Approximate values from a learned model for known or invented materials (not simulated directly).

Fe(110) on B-ended TaB2(0001) (aluminium diboride structure) | ML-r2SCAN+rVV10 (remark: this method failed a lab check) | work of separation 4.56 J/m²
Al(111) on Ti2N(101) (anti-rutile structure) | ML-r2SCAN+rVV10 (remark: this method failed a lab check) | work of separation 2.77 J/m²
interface between CuZn (110) and Ta2C (0001) | ML-r2SCAN+rVV10 (remark: this method failed a lab check) | work of separation 4.19 J/m²
interface between Ga (010) and O-terminated PdCoO2 (0001) | ML-r2SCAN+rVV10 (remark: this method failed a lab check) | work of separation 2.74 J/m²
interface between Pt (111) and LiYF4 (112) | ML-r2SCAN+rVV10 (remark: this method failed a lab check) | work of separation 0.49 J/m²
interface between Os (0001) and Ti5Si3 (10−10) | ML-r2SCAN+rVV10 (remark: this method failed a lab check) | work of separation 5.10 J/m²
interface between Na (110) and Sr-terminated SrZrO3 (010) | ML-r2SCAN+rVV10 (remark: this method failed a lab check) | work of separation 0.50 J/m²
interface between Pt (111) and Ni2Si (101) | ML-r2SCAN+rVV10 (remark: this method failed a lab check) | work of separation 4.15 J/m²